Estimates for ideal, clean interfaces

1. tetragonal AgIn5Se8(001) with an orthorhombic Sr3Sn2O7(100) overlayer: estimated r2SCAN+rVV10 work of separation 0.55 J/m²
2. Re(0001) on B-ended MgB2(10−14) (aluminium diboride structure): estimated r2SCAN+rVV10 (remark: this method has passed no lab check, and failed one on pairs that react) work of separation 3.36 J/m²
3. cubic NdTe(100) with a tetragonal Ti4O5(100) overlayer: estimated r2SCAN+rVV10 work of separation 1.61 J/m²
4. tetragonal AlGaAs2(100) [zincblende (110)] with a cubic PbS(110) overlayer: estimated r2SCAN+rVV10 work of separation 1.16 J/m²
5. P-6m2 ZrTe(10-10) on I4/mmm Bi2O2Te(101): estimated r2SCAN+rVV10 (remark: this method failed a lab check: work of separation) work of separation 0.34 J/m²
6. cubic Ag2O(110) with an orthorhombic ScSi(010) overlayer: estimated r2SCAN+rVV10 (remark: this method failed a lab check: work of separation) work of separation 3.99 J/m²
7. trigonal InSiTe3(0001) with a cubic ZrRu(111) overlayer: estimated r2SCAN+rVV10 (remark: this method failed a lab check: work of separation) work of separation 2.53 J/m²
8. orthorhombic BiCuS2(001) with a tetragonal Gd2BiO2(103) overlayer: estimated r2SCAN+rVV10 (remark: this method failed a lab check: work of separation) work of separation 1.01 J/m²
9. rhombohedral RbNdSe2(10-14) with a cubic TiW(110) [bcc (110)] overlayer: estimated r2SCAN+rVV10 (remark: this method failed a lab check: work of separation) work of separation 1.39 J/m²
10. tetragonal Ca2ZnN2(001) with an orthorhombic YGe3(010) overlayer: estimated r2SCAN+rVV10 (remark: this method failed a lab check: work of separation) work of separation 1.29 J/m²
11. cubic ZnGa2O4(110) with a tetragonal Ti5Se4(100) overlayer: estimated r2SCAN+rVV10 (remark: this method failed a lab check: work of separation) work of separation 1.28 J/m²
12. I41/amd Sn(101) on Pnma Nb2C(201): estimated r2SCAN+rVV10 work of separation 2.85 J/m²
13. cubic Ba2MgWO6(100) with a hexagonal MoN(10-10) overlayer: estimated r2SCAN+rVV10 (remark: this method failed a lab check: work of separation) work of separation 2.17 J/m²
14. tetragonal HfSiO4(101) with a rhombohedral RbLuO2(10-14) overlayer: estimated r2SCAN+rVV10 work of separation 1.46 J/m²
15. I4/mcm V5Si3(101) on P63/mmc Na3Sb(10-10): estimated r2SCAN+rVV10 (remark: this method failed a lab check: work of separation) work of separation 1.17 J/m²
16. tetragonal LuVO4(110) with a rhombohedral PtCoO2(01-12) overlayer: estimated r2SCAN+rVV10 (remark: this method failed a lab check: work of separation) work of separation 1.06 J/m²
17. TiAl(101) on Si-ended W5Si3(110) (W5Si3 structure): estimated r2SCAN+rVV10 (remark: this method has passed no lab check, and failed one on pairs that react) work of separation 3.33 J/m²
18. I41/amd Mo2N(001) on Pnma SrZrO3(010): estimated r2SCAN+rVV10 (remark: this method failed a lab check: work of separation) work of separation 2.48 J/m²
19. cubic DyH2(111) with a tetragonal Nb3B2(110) overlayer: estimated r2SCAN+rVV10 work of separation 2.69 J/m²
20. tetragonal PbClF(001) with a cubic YNiSb(100) overlayer: estimated r2SCAN+rVV10 work of separation 0.65 J/m²
21. Fm-3m Au(100) on I-42d SiO2(100): estimated r2SCAN+rVV10 (remark: this method failed a lab check: work of separation) work of separation 1.4 J/m²
22. cubic ThN(111) with a hexagonal Hf2S(10-10) overlayer: estimated r2SCAN+rVV10 work of separation 2.29 J/m²
23. orthorhombic Rb2P3(111) with a hexagonal Cd(10-11) overlayer: estimated r2SCAN+rVV10 (remark: this method failed a lab check: work of separation) work of separation 0.53 J/m²
24. monoclinic MgMoO4(110) with an orthorhombic YSi(001) overlayer: estimated r2SCAN+rVV10 (remark: this method failed a lab check: work of separation) work of separation 0.91 J/m²